Compound & Functional & Remark & Result \\
\hline
In0.9375Ga0.0625As0.625P0.375/In0.25Al0.75As0.6875Sb0.3125 on InP(001) & ML-HSE06 with spin–orbit coupling & this method failed a lab check & CBO (In0.25Al0.75As0.6875Sb0.3125 − In0.9375Ga0.0625As0.625P0.375) 0.95 eV \\
Al0.3125In0.6875As/In0.3125Al0.6875As0.8125Sb0.1875 heterojunction, pseudomorphic on GaSb(110) & ML-HSE06 with spin–orbit coupling & this method failed a lab check & CBO (In0.3125Al0.6875As0.8125Sb0.1875 − In0.6875Al0.3125As) 0.41 eV \\
Al0.3125Ga0.6875P0.75Sb0.25/AlAs heterojunction, pseudomorphic on GaAs(001) & ML-HSE06 with spin–orbit coupling & this method failed a lab check & CBO (AlAs − Al0.3125Ga0.6875P0.75Sb0.25) -0.09 eV \\
Cd0.75Zn0.25Se/Zn0.4375Cd0.4375Mg0.125Se heterojunction, pseudomorphic on Zn0.125Cd0.875Se(001) & ML-HSE06 with spin–orbit coupling & this method failed a lab check & CBO (Zn0.4375Cd0.4375Mg0.125Se − Zn0.25Cd0.75Se) 0.26 eV \\
MgTe0.5625S0.4375/InSb0.125As0.875 heterojunction, pseudomorphic on InAs(001) & ML-HSE06 with spin–orbit coupling & this method failed a lab check & CBO (InAs0.875Sb0.125 − MgS0.4375Te0.5625) -1.58 eV \\
MgS0.375Se0.625/GaAs0.1875Sb0.8125 on InP(001) & ML-HSE06 with spin–orbit coupling & this method failed a lab check & CBO (GaAs0.1875Sb0.8125 − MgS0.375Se0.625) -0.30 eV \\
Ga0.8125In0.1875Sb/InAs heterojunction, pseudomorphic on GaSb(001) & ML-HSE06 with spin–orbit coupling & this method failed a lab check & CBO (InAs − In0.1875Ga0.8125Sb) -0.80 eV \\
Ga0.25In0.75As/Ga0.5In0.5As heterojunction, pseudomorphic on AlAs(001) & ML-HSE06 with spin–orbit coupling & this method failed a lab check & CBO (In0.5Ga0.5As − In0.75Ga0.25As) 0.18 eV \\
GaP0.125As0.875/Zn0.875Mg0.125Se0.625Te0.375 heterojunction, pseudomorphic on GaP(001) & ML-HSE06 with spin–orbit coupling & this method failed a lab check & CBO (Zn0.875Mg0.125Se0.625Te0.375 − GaAs0.875P0.125) -0.11 eV \\
MgTe/Mg0.375Cd0.625Te heterojunction, pseudomorphic on CdTe(001) & ML-HSE06 with spin–orbit coupling & this method failed a lab check & CBO (Cd0.625Mg0.375Te − MgTe) -0.69 eV \\
GaSb/In0.25Al0.75As0.5Sb0.5 heterojunction, pseudomorphic on GaSb(001) & ML-HSE06 with spin–orbit coupling & this method failed a lab check & CBO (In0.25Al0.75As0.5Sb0.5 − GaSb) 0.24 eV \\
Ge0.5Si0.5/Al0.5625Ga0.4375As0.75P0.25 heterojunction, pseudomorphic on ZnSe(001) & ML-HSE06 with spin–orbit coupling & this method failed a lab check & CBO (Al0.5625Ga0.4375As0.75P0.25 − Si0.5Ge0.5) 0.29 eV \\
GaAs/In0.25Al0.75As0.6875P0.3125 heterojunction, pseudomorphic on GaAs(001) & ML-HSE06 with spin–orbit coupling & this method failed a lab check & CBO (In0.25Al0.75As0.6875P0.3125 − GaAs) 0.14 eV \\
Ga0.5Al0.5Sb/Ga0.375In0.625Sb heterojunction, pseudomorphic on AlSb(001) & ML-HSE06 with spin–orbit coupling & this method failed a lab check & CBO (In0.625Ga0.375Sb − Al0.5Ga0.5Sb) -0.57 eV \\
In0.125Al0.6875Ga0.1875P/AlAs0.8125P0.1875 on In0.25Ga0.75P(001) & ML-HSE06 with spin–orbit coupling & this method failed a lab check & CBO (AlAs0.8125P0.1875 − In0.125Al0.6875Ga0.1875P) 0.02 eV \\
Al0.5Ga0.5N/In0.375Ga0.625N on GaN(10−10) & ML-HSE06 with spin–orbit coupling & this method failed a lab check & CBO (In0.375Ga0.625N − Al0.5Ga0.5N) -1.34 eV \\